Output of a DFT surrogate for real and hypothetical materials (not simulated directly):

Formula & Method & Remark & Result \\
\hline
interface of In$_{0.75}$Ga$_{0.25}$As$_{0.1875}$P$_{0.8125}$ with AlGaAs (25% Al), coherently strained to (001)-oriented InP & ML-HSE06 with spin–orbit coupling & this method failed a lab check & valence band discontinuity ΔE$_{v}$ (positive if higher in In$_{0.75}$Ga$_{0.25}$As$_{0.1875}$P$_{0.8125}$) -0.32 eV \\
interface of Al$_{0.4375}$Ga$_{0.5625}$As$_{0.5625}$P$_{0.4375}$ with GaAsP (37.5% P), coherently strained to (001)-oriented GaAs & ML-HSE06 with spin–orbit coupling & this method failed a lab check & valence band discontinuity ΔE$_{v}$ (positive if higher in Al$_{0.4375}$Ga$_{0.5625}$As$_{0.5625}$P$_{0.4375}$) -0.29 eV \\
interface of CdMgTe (93.75% Cd) with MgTe, coherently strained to (001)-oriented MgSe$_{0.375}$Te$_{0.625}$ & ML-HSE06 with spin–orbit coupling & this method failed a lab check & valence band discontinuity ΔE$_{v}$ (positive if higher in Cd$_{0.9375}$Mg$_{0.0625}$Te) 0.74 eV \\
CdS0.1875Te0.8125/Hg0.5625Mg0.4375Te on CdTe(110) & ML-HSE06 with spin–orbit coupling & this method failed a lab check & valence band discontinuity ΔE$_{v}$ (positive if higher in CdS$_{0.1875}$Te$_{0.8125}$) -0.07 eV \\
interface of GaAsP (56.25% P) with InAs, coherently strained to (001)-oriented In$_{0.6875}$Ga$_{0.3125}$As & ML-HSE06 with spin–orbit coupling & this method failed a lab check & valence band discontinuity ΔE$_{v}$ (positive if higher in GaAs$_{0.4375}$P$_{0.5625}$) 0.01 eV \\
In0.4375Al0.5625As0.5625Sb0.4375/In0.25Al0.5625Ga0.1875As0.25Sb0.75 on AlSb(001) & ML-HSE06 with spin–orbit coupling & this method failed a lab check & valence band discontinuity ΔE$_{v}$ (positive if higher in In$_{0.4375}$Al$_{0.5625}$As$_{0.5625}$Sb$_{0.4375}$) -0.15 eV \\
ZnS0.375Te0.625/In0.8125Ga0.1875As0.5P0.5 on In0.8125Al0.1875As(001) & ML-HSE06 with spin–orbit coupling & this method failed a lab check & valence band discontinuity ΔE$_{v}$ (positive if higher in ZnS$_{0.375}$Te$_{0.625}$) -0.07 eV \\
In0.3125Ga0.6875As/InAs on GaAs(001) & ML-HSE06 with spin–orbit coupling & this method failed a lab check & valence band discontinuity ΔE$_{v}$ (positive if higher in In$_{0.3125}$Ga$_{0.6875}$As) -0.21 eV \\
InP0.0625Sb0.9375/Zn0.0625Cd0.5625Mg0.375Te on In0.75Al0.25Sb(110) & ML-HSE06 with spin–orbit coupling & this method failed a lab check & valence band discontinuity ΔE$_{v}$ (positive if higher in InP$_{0.0625}$Sb$_{0.9375}$) 1.03 eV \\
interface of AlAsSb (25% Sb) with AlGaAs (37.5% Al), coherently strained to (001)-oriented GaSb & ML-HSE06 with spin–orbit coupling & this method failed a lab check & valence band discontinuity ΔE$_{v}$ (positive if higher in AlAs$_{0.75}$Sb$_{0.25}$) -0.17 eV \\
interface of GaAsP (43.75% P) with GaAsSb (12.5% Sb), coherently strained to (110)-oriented GaAs & ML-HSE06 with spin–orbit coupling & this method failed a lab check & valence band discontinuity ΔE$_{v}$ (positive if higher in GaAs$_{0.5625}$P$_{0.4375}$) -0.37 eV \\
In0.75Ga0.25As0.8125Sb0.1875/GaAs0.875Sb0.125 on InAs(001) & ML-HSE06 with spin–orbit coupling & this method failed a lab check & valence band discontinuity ΔE$_{v}$ (positive if higher in In$_{0.75}$Ga$_{0.25}$As$_{0.8125}$Sb$_{0.1875}$) -0.21 eV \\
interface of SiGe (68.75% Ge) with SiGe (96.875% Ge), coherently strained to (110)-oriented Si$_{0.875}$Sn$_{0.125}$ & ML-HSE06 with spin–orbit coupling & this method failed a lab check & valence band discontinuity ΔE$_{v}$ (positive if higher in Si$_{0.3125}$Ge$_{0.6875}$) -0.28 eV \\
interface of InAsP (31.25% P) with In$_{0.875}$Al$_{0.125}$As$_{0.9375}$P$_{0.0625}$, coherently strained to (001)-oriented In$_{0.25}$Ga$_{0.75}$Sb & ML-HSE06 with spin–orbit coupling & this method failed a lab check & valence band discontinuity ΔE$_{v}$ (positive if higher in InAs$_{0.6875}$P$_{0.3125}$) -0.03 eV \\
interface of MgZnO (25% Mg) with HgO, coherently strained to (0001)-oriented ZnO & ML-HSE06 with spin–orbit coupling & this method failed a lab check & valence band discontinuity ΔE$_{v}$ (positive if higher in Mg$_{0.25}$Zn$_{0.75}$O) -0.59 eV \\
interface of GeSn (12.5% Sn) with InP, coherently strained to (110)-oriented Si & ML-HSE06 with spin–orbit coupling & this method failed a lab check & valence band discontinuity ΔE$_{v}$ (positive if higher in Ge$_{0.875}$Sn$_{0.125}$) 1.06 eV \\